Machine-learning estimates, not calculations

monoclinic HfO2, complex of P occupying one Hf site and Si on the Hf sublattice at nearest-neighbour separation by ML-predicted HSE06 (remark: shallow levels aren't counted) -> transition level above valence band (+2/+1) 0.61 eV
4H-SiC, Ge_C substitutional defect in the first coordination shell of the Si_C substitutional defect by estimated HSE06 (remark: shallow levels aren't counted) -> +1/0 level relative to the VBM 0.83 eV